According to ML-hybrid DFT (HSE06), a (0 0 1)-oriented surface of triclinic Sn2Ba3B6O16 (P-1) (from the bulk band edges) has an ionization energy of 7.12 eV.
At the ML-hybrid DFT (HSE06) level, a (0 1 1)-oriented surface of triclinic C22H30O6S2 (P-1) (from the bulk band edges) shows an ionization energy of 5.95 eV.
According to ML-DFT (r2SCAN), a (0 2 1)-oriented surface of orthorhombic Rb2B2O4 (Pbam) (from the bulk band edges) has an ionization energy of 5.16 eV.
According to ML-hybrid DFT (HSE06), the (101) surface of BaPr2MnS5 (I4/mcm) (from the bulk band edges) (remark: 4f levels left out) has an ionization energy of 5.40 eV.
According to ML-hybrid DFT (HSE06), a (1 1 1)-oriented surface of cubic lead disulfide (Pa-3) (from the bulk band edges) has an ionization energy of 4.31 eV.
At the ML-hybrid DFT (HSE06) level, the (110) surface of Ba4PbO5 (I4) (from the bulk band edges) shows an ionization energy of 3.79 eV.
According to ML-r²SCAN+rVV10, a (1 0 1)-oriented surface of tetragonal rubidium tin chloride (RbSn2Cl5) (I4/mcm) (from the bulk band edges) has an ionization energy of 6.55 eV.
At the ML-DFT (r2SCAN) level, a (1 1 1)-oriented surface of cubic potassium magnesium beryllium fluoride (K2Mg2Be3F12) (P213) (from the bulk band edges) shows an ionization energy of 9.10 eV.
At the ML-hybrid DFT (HSE06) level, a (2 0 1)-oriented surface of orthorhombic barium manganese oxide (Ba4Mn2O7) (Cmce) (from the bulk band edges) shows an ionization energy of 3.97 eV.
According to ML-r²SCAN+rVV10, a (3 1 1)-oriented surface of orthorhombic cesium copper tin oxide (Cs2Cu2SnO4) (Fddd) (from the bulk band edges) has an ionization energy of 3.95 eV.
According to ML-hybrid DFT (HSE06), a (3 1 0)-oriented surface of monoclinic AlBaH4I (C2/m) (from the bulk band edges) has an ionization energy of 6.30 eV.
At the ML-DFT (r2SCAN) level, a (2 1 0)-oriented surface of monoclinic Ru4RbK4Cs3F24 (C2) (from the bulk band edges) shows an ionization energy of 5.32 eV.
According to ML-hybrid DFT (HSE06), the (001) surface of Ca(PF6)2 (P-4m2) (from the bulk band edges) has an ionization energy of 11.14 eV.
According to ML-hybrid DFT (HSE06), a (1 1 0)-oriented surface of orthorhombic dysprosium zirconium selenide (Dy2ZrSe5) (Pnma) (from the bulk band edges) (remark: 4f levels left out) has an ionization energy of 5.70 eV.
According to ML-DFT (r2SCAN), a (0 0 1)-oriented surface of triclinic Bi17Sc6O36B (P1) (from the bulk band edges) has an ionization energy of 5.24 eV.
According to ML-hybrid DFT (HSE06), a (11-20)-oriented surface of trigonal indium aluminum vanadium fluoride (InAlVF6) (P312) (from the bulk band edges) has an ionization energy of 5.21 eV.
At the ML-hybrid DFT (HSE06) level, a (1 1 0)-oriented surface of orthorhombic zinc aluminate (Imma) (from the bulk band edges) shows an ionization energy of 7.07 eV.
According to ML-hybrid DFT (HSE06), a (1 0 1)-oriented surface of triclinic strontium calcium zinc phosphide (Sr2CaZn6P6) (P1) (from the bulk band edges) has an ionization energy of 4.06 eV.
At the ML-DFT (r2SCAN) level, a (0 0 1)-oriented surface of monoclinic antimony(III) oxide fluoride (P21/c) (from the bulk band edges) shows an ionization energy of 6.02 eV.
According to ML-r²SCAN+U, the (101) surface of Na3Ti4V9O29 (P-1) (from the bulk band edges) has an ionization energy of 5.71 eV.
At the ML-DFT (r2SCAN) level, a (2 1 0)-oriented surface of cubic Sr2Ge3O8 (P4332) (from the bulk band edges) shows an ionization energy of 6.54 eV.
At the ML-hybrid DFT (HSE06) level, a (1 0 0)-oriented surface of monoclinic WMg6N8Se (Pm) (from the bulk band edges) shows an ionization energy of 5.22 eV.
At the ML-r²SCAN+rVV10 level, the (10-11) surface of RbK3Cu12Se8 (R-3m) (from the bulk band edges) shows an ionization energy of 4.10 eV.
According to ML-hybrid DFT (HSE06), a (1 0 1)-oriented surface of tetragonal Ga2CdSiAs4 (I-42m) (from the bulk band edges) has an ionization energy of 5.10 eV.